Estimated by a model fitted to DFT

When a Pt (111)/BaO-terminated BaSnO3 (001) (cubic perovskite type) stack is calculated with surrogate r²SCAN+rVV10 (remark: this method failed a lab check: a work of adhesion's change between two substrates), the work of separation is 0.9 J/m².